Estimates for ideal, clean interfaces

F-43m ScPtSb(110) on Cmcm BaZnOS(010) by estimated r2SCAN+rVV10 → work of separation 0.67 J/m²
film of Ca (111) on C54-structured TiSi2 (111) by estimated r2SCAN+rVV10 (remark: this method has passed no lab check, and failed one on pairs that react) → work of separation 1.96 J/m²
tetragonal Ni2B (101)/orthorhombic Bi2SiO5 (110) interface by estimated r2SCAN+rVV10 (remark: this method failed a lab check: work of separation) → work of separation 1.24 J/m²
cubic NdSe (100)/SiC (110) [F-43m] interface by estimated r2SCAN+rVV10 (remark: this method failed a lab check: work of separation) → work of separation 1.88 J/m²
Fm-3m Co2MnSn(111) on P-62m CaAgAs(10-10) by estimated r2SCAN+rVV10 (remark: this method failed a lab check: work of separation) → work of separation 3 J/m²
cubic FeNi3 (110)/L12 Ni3Si (100) interface by estimated r2SCAN+rVV10 → work of separation 4.5 J/m²
face-centered cubic Rh (100)/monoclinic Ga2O3 (100) interface by estimated r2SCAN+rVV10 (remark: this method failed a lab check: work of separation) → work of separation 1.19 J/m²
B2 YbIn (111)/hexagonal Ho (10-10) interface by estimated r2SCAN+rVV10 → work of separation 2.52 J/m²
Fd-3m NdPt2(110) on Pnma Ir2Si(010) by estimated r2SCAN+rVV10 → work of separation 3.69 J/m²
hexagonal Re (10-10)/trirutile MgSb2O6 (100) interface by estimated r2SCAN+rVV10 (remark: this method failed a lab check: work of separation) → work of separation 3.08 J/m²
P6/mmm AlB2(0001) on Fm-3m NbN(100) by estimated r2SCAN+rVV10 → work of separation 2.8 J/m²
Pm-3m ThTe(110) on Pnma LaGaO3(110) by estimated r2SCAN+rVV10 (remark: this method failed a lab check: work of separation) → work of separation 1.86 J/m²